Surrogate-model predictions

| formula | functional | remark | result |
|---|---|---|---|
| P4/mmm FeNi(100) on P-1 Mg2V2O7(010) | estimated r2SCAN+rVV10 | this method failed a lab check: work of separation | work of interfacial separation 1.88 J m-2 |
| TiW(111) [bcc (111)] on a CdTe(111)B substrate | estimated r2SCAN+rVV10 | this method failed a lab check: work of separation | work of interfacial separation 2.13 J m-2 |
| Ba3SnO(100) on a NaMgF3(101) substrate | estimated r2SCAN+rVV10 | this method failed a lab check: work of separation | work of interfacial separation 1.15 J m-2 |
| WO3(−101) covered by Zr(0001) | estimated r2SCAN+rVV10 | this method failed a lab check: a work of adhesion's change between two substrates | work of separation (WoS) 2.59 J m-2 |